Estimates for ideal, clean interfaces

InN(10-10) [P63mc] with a NiMnSb(100) [F-43m] overlayer was studied in estimated r2SCAN+rVV10 (remark: this method failed a lab check: work of separation), where its work of separation equals 2.18 J/m². TlF3(010) [Pnma] with a Cr(100) [Im-3m] overlayer was studied in estimated r2SCAN+rVV10 (remark: this method failed a lab check: work of separation), where its work of separation equals 5.62 J/m². BeP2(11-1) [C2/c] with a PtAl(111) [P213] overlayer was studied in estimated r2SCAN+rVV10 (remark: this method failed a lab check: work of separation), where its work of separation equals 2.15 J/m². Si2CN4(100) [Aea2] with a SiO2(001) [I-42d] overlayer was studied in estimated r2SCAN+rVV10, where its work of separation equals 1.05 J/m². Within estimated r2SCAN+rVV10, the K(110)–LiF(110) (rock salt type) interface (remark: this method failed a lab check: a work of adhesion's change between two substrates) is found to have a work of separation of 0.32 J/m². Pa-3 PdAs2(100) on I4/mmm Hf3Te2(001) was studied in estimated r2SCAN+rVV10, where its work of separation equals 0.44 J/m². HfRu(111) [Pm-3m] with a TiW(111) [Fd-3m] [bcc (111)] overlayer was studied in estimated r2SCAN+rVV10, where its work of separation equals 6.82 J/m². Sr(111) on CaWO4(112) (scheelite structure) was studied in estimated r2SCAN+rVV10 (remark: this method failed a lab check: a work of adhesion's change between two substrates), where its work of separation equals 0.91 J/m². Within estimated r2SCAN+rVV10, R-3m NaHF2(11-20) on Pbcm TlF(100) is found to have a work of separation of 0.26 J/m². Pd(001) on HfSi2(101) (C49 structure) was studied in estimated r2SCAN+rVV10 (remark: this method has passed no lab check, and failed one on pairs that react), where its work of separation equals 4.41 J/m². Within estimated r2SCAN+rVV10, IrP3(100) [Im-3] with a ZnGa2O4(100) [Fd-3m] overlayer is found to have a work of separation of 1.89 J/m². Lu2Sn2O7(110) [Fd-3m] with an YCrO3(100) [Pnma] overlayer was studied in estimated r2SCAN+rVV10, where its work of separation equals 1.49 J/m². PaIr3(110) [Pm-3m] with a WSi2(110) [I4/mmm] overlayer was studied in estimated r2SCAN+rVV10, where its work of separation equals 5.09 J/m². Within estimated r2SCAN+rVV10, Ni3Se2(10-11) [R32] with a TiN(100) [Fm-3m] overlayer is found to have a work of separation of 1.3 J/m². Within estimated r2SCAN+rVV10, the AgMg(110)–YSi(111) (CrB type) interface (remark: this method has passed no lab check, and failed one on pairs that react) is found to have a work of separation of 1.63 J/m². Within estimated r2SCAN+rVV10, Ba2ZrO4(001) [I4/mmm] with a V3B4(001) [Immm] overlayer (remark: this method failed a lab check: work of separation) is found to have a work of separation of 1.61 J/m².